Estimates, from a fitted model

# ML-estimated fundamental band gap [electron-volts]; ML-estimated formation energy [eV/atom]; ML-estimated highest optical phonon frequency [cm^-1]
Sr2SmTaO6 = 4.44 -3.45 780
Ag6Hg3In4S12 = 1.61 -0.39 348
Cd4S5 = 2.09 -0.66 339
RbNbN2 = 2.30 -0.90 957
Nd6Cd(SiTe7)2 = 1.09 -1.19 313
As0.3In0.1Ga0.9P0.7 = 2.07 -0.47 370
Cu0.65Ga0.5842Al0.0307Ge0.375S2 = 2.32 -0.67 439
KDy2Ag3Te5 = 1.22 -0.97 167